Machine-learning estimates, not calculations

| Compound | Method | Remark | Work of separation [J/m²] |
|---|---|---|---|
| cubic Cr₃Si (100) grown on cubic K₂S (111) | ML-predicted r2SCAN+rVV10 | this method failed a lab check: work of separation | 0.88 |